{"compound": "TaGaHg₂Te₆", "space_group": "R3", "method": "ML-HSE06 hybrid DFT", "predicted E_gap [eV]": 0.68}